Hf6Mn5Pd3O26 (hafnium manganese palladium oxide) [C2/m] / ML-r2SCAN+U+rVV10 / mh: 4.7 m₀